Surrogate-model predictions

P63/mmc Ru(0001) on Pm-3m LaSn3(110) / ML-predicted r²SCAN+rVV10 / W_sep: 3 J/m2
Ni(111) deposited on monoclinic MoO₂(010) / ML-predicted r²SCAN+rVV10 / W_sep: 1.78 J/m2
Sr₂TiO₄(001) (K2NiF4 type) with a Ni(111) overlayer / ML-predicted r²SCAN+rVV10 (remark: this method failed a lab check: a work of adhesion's change between two substrates) / W_sep: 1.17 J/m2
TiGa₃(001) deposited on Ca₂Ta₂O₇(100) / ML-predicted r²SCAN+rVV10 (remark: this method failed a lab check: work of separation) / W_sep: 0.96 J/m2
R-3m CuRhO2(10-11) on Fm-3m Ar(111) / ML-predicted r²SCAN+rVV10 / W_sep: 0.27 J/m2
Cd(0001) on VN(001) (rock salt structure) / ML-predicted r²SCAN+rVV10 (remark: this method has passed no lab check, and failed one on pairs that react) / W_sep: 0.91 J/m2
TiB(210) (FeB type) with a CuZn(110) overlayer / ML-predicted r²SCAN+rVV10 (remark: this method has passed no lab check, and failed one on pairs that react) / W_sep: 3.37 J/m2
P-62m Pd2Ge(11-21) on Fm-3m Pt(111) / ML-predicted r²SCAN+rVV10 / W_sep: 3.48 J/m2
Ta₂C(011̄1) deposited on CoSi₂(111) / ML-predicted r²SCAN+rVV10 / W_sep: 3.41 J/m2
KMgF₃(100) deposited on CdF₂(111) / ML-predicted r²SCAN+rVV10 / W_sep: 0.53 J/m2
TaS₃(102̄) deposited on TaP(001) / ML-predicted r²SCAN+rVV10 / W_sep: 2.95 J/m2
PaAs₂(001) deposited on TaIrTe₄(001) / ML-predicted r²SCAN+rVV10 / W_sep: 0.57 J/m2